Estimated by a model fitted to DFT

tetragonal WB(001)/cubic Nb₃Al₂C(100) by ML-predicted r2SCAN+rVV10 -> W_sep 4.2 J/m²
cubic HfRu(110)/C15 YPt₂(110) by ML-predicted r2SCAN+rVV10 -> W_sep 3.6 J/m²
hexagonal NiAs(101̄0)/tetragonal Ba₂HfS₄(001) by ML-predicted r2SCAN+rVV10 (remark: this method failed a lab check: work of separation) -> W_sep 0.6 J/m²
hexagonal Nd(0001)/lorándite TlAsS₂(001) by ML-predicted r2SCAN+rVV10 (remark: this method failed a lab check: work of separation) -> W_sep 2.3 J/m²
hexagonal ScTe(101̄0)/tetragonal Fe₂B(101) by ML-predicted r2SCAN+rVV10 -> W_sep 1.2 J/m²
tetragonal PtS(101)/tetragonal ZnP₂(001) by ML-predicted r2SCAN+rVV10 -> W_sep 1.2 J/m²
fcc Cu(110)/rhombohedral Ni₃Se₂(011̄2) by ML-predicted r2SCAN+rVV10 -> W_sep 1.9 J/m²
B2 PrMg(100)/rhombohedral Ti₈C₅(011̄2) by ML-predicted r2SCAN+rVV10 -> W_sep 1.9 J/m²
hexagonal Nb₂GaC(0001)/cubic HoTl(100) by ML-predicted r2SCAN+rVV10 -> W_sep 3.5 J/m²
1T'-MoTe₂(001)/orthorhombic CaAg(010) by ML-predicted r2SCAN+rVV10 -> W_sep 1.1 J/m²
hexagonal Hf(0001)/tetragonal TiSb₂(101) by ML-predicted r2SCAN+rVV10 -> W_sep 3.1 J/m²
hexagonal NbAu₂(112̄0)/fcc Pb(100) by ML-predicted r2SCAN+rVV10 -> W_sep 1.8 J/m²